| crystal | space group | case | theory | γ_surf [J/m²] |
|---|---|---|---|---|
| monoclinic CuGa3O6 | Cm, monoclinic | (0 1 0) slab | ML-r2SCAN+rVV10 | 1.74 |
| tetragonal Al2Cd2Sr | I4/mmm, tetragonal | (1 1 0) slab | ML-DFT-r2SCAN | 0.90 |
| rhombohedral BrSSc | R3m, rhombohedral | (0001) slab | ML-r2SCAN+rVV10 | 0.11 |
| cubic AsAuBa | P213, cubic | (2 1 0) slab | ML-DFT-r2SCAN | 0.57 |
| orthorhombic Bi2O3Se | Cmc21, orthorhombic | (1 3 0) slab | ML-r2SCAN+rVV10 | 0.42 |
| monoclinic KO2Si | C2/m, monoclinic | (1 1 0) slab | ML-r2SCAN+rVV10 | 0.40 |
| trigonal C7In3O2Ti6 | P-3, trigonal | (0001) slab | ML-DFT-r2SCAN | 0.16 |
| triclinic NiTiO3 (nickel titanate) | P1, triclinic | (1 1 0) slab | ML-DFT-PBEsol | 1.18 |
| trigonal CrCu4Se5 | P-3m1, trigonal | (10-12) slab | ML-DFT-r2SCAN | 0.33 |
| PtI2Cl2 | Cmmm | (021) surface | ML-r2SCAN+rVV10 | 0.17 |
| tetragonal NiO8Se2Zn | P-4, tetragonal | (0 0 1) slab | ML-DFT-r2SCAN | 0.54 |
| Ba3Sn2O7 | Cmmm | (010) surface | ML-r2SCAN+rVV10 | 0.60 |
| tetragonal Mo5NiP2 | P42, tetragonal | (1 0 0) slab | ML-r2SCAN+rVV10 | 2.68 |
| orthorhombic Ac3BSe6 | Cmc21, orthorhombic | (1 0 0) slab | ML-DFT-r2SCAN | 0.47 |
| monoclinic Ag2CaCsTe2 | C2/m, monoclinic | (1 1 -1) slab | ML-r2SCAN+rVV10 | 0.40 |
| antiperovskite CLa3Sn | - | (3 1 0) slab | ML-r2SCAN+rVV10 | 1.06 |